Surrogate-model predictions

ZrO2 in P42/nmc, Au migration by the interstitial mechanism, tetragonal, charge -1 by surrogate r2SCAN -> migration barrier 1.32 eV
zinc blende boron nitride in F-43m, interstitial Au diffusion, q = -1 by ML-r2SCAN -> migration barrier 2.67 eV
SiC in F-43m, Nb migration by the vacancy mechanism, 3C, on C's site, paired with a vacancy of C, charge +4 by ML-r2SCAN -> migration barrier 6.03 eV
corundum aluminium oxide in R-3c, vacancy-mediated Mn diffusion on the Al sublattice, q = -3 by ML-predicted r2SCAN -> migration barrier 2.61 eV